# Predictions of a model fitted to DFT for possibly hypothetical materials (not simulated directly)

| Formula | Space group | System | Theory | Remark | Result |
|---|---|---|---|---|---|
| BaCu$_2$Se$_2$(011) | Fddd | - | ML-r2SCAN meta-GGA | - | surface energy σ 0.39 J/m² |
| Zn$_x$Cd$_{1-x}$Se (x = 0.1875)/In$_{0.25}$Al$_{0.75}$P$_{0.4375}$Sb$_{0.5625}$ heterostructure, (001) orientation, at the in-plane lattice constant of InP | - | - | ML-HSE06 + spin-orbit coupling | this method failed a lab check | valence band discontinuity ΔE$_v$ (positive if higher in the first layer) -0.95 eV |
| Mn$_5$AlCr$_5$Fe$_7$Co$_{12}$(001) | P$\bar{4}$m2 | - | ML-r2SCAN meta-GGA | - | surface energy σ 2.46 J/m² |
| monolayer PtTe2 on Au(100) | - | - | ML-r2SCAN+rVV10 | - | unrelaxed work of adhesion 1.06 J/m² |
| HfCr$_3$Al$_2$ | P6/mmm | - | ML-r2SCAN meta-GGA | - | Drude plasma frequency 2.49 eV |
| C$_{32}$H$_{30}$Ag$_2$Cl$_4$O$_8$ | P$\bar{1}$ | - | ML-r2SCAN+rVV10 | - | electron effective mass 6.2 m_0 |
| Ca2ZrAl3 | P-3m1 | (11-22) surface | ML-r2SCAN meta-GGA | - | surface energy σ 1.03 J/m² |
| V$_3$B$_2$/CdS(10$\bar{1}$0) interface | - | - | ML-r2SCAN meta-GGA | - | specific interface energy γ$_i$ 1.09 J/m² |